crystal; space group; system; theory; remark; result
a-Zn0.81Sn0.19O1.19; -; -; ML-r²SCAN+rVV10; a learned potential made the glass; energy of formation -1.6 eV/atom
CrCoPt2; P4/mmm; neutral Cr vacancy, Cr-rich; ML-DFT (r2SCAN); -; ΔEf 1.8 eV
Ta(111) contact to ML ZrS2; -; -; ML-r²SCAN+rVV10 with HSE06 band edges; this method failed a lab check; barrier height ΦBn 0.6 eV
ClF5 (111) surface; Cmc2_1, #36; -; ML-r²SCAN+rVV10; -; surface energy γ 0.1 J/m²